ML estimates for known or invented materials (not simulated directly).

We ran ML-HSE06 hybrid DFT on substitutional Zr on the Sc site in ScAgBaSe3 (P2_1/m, no. 11) (remark: further charges may be stable) and found that its (0/+1) thermodynamic transition level above the valence band edge is 1.29 eV.